hexagonal LiSrSb (P6₃/mmc, #194), (101̄2) face
functional: ML-DFT (r2SCAN)
surface energy: 0.67 J/m2

As (0001)–single-layer SnSe interface
functional: ML-r2SCAN+rVV10 with HSE06 band edges
remark: this method failed a lab check
electron barrier: 1.03 eV

triclinic Al₄BiSb₂Pb (P1, #1)
functional: ML-DFT (r2SCAN)
static dielectric constant: 15.1

orthorhombic InSnAs (Imm2, #44)
functional: ML-r2SCAN+rVV10
formation energy: -0.11 eV/atom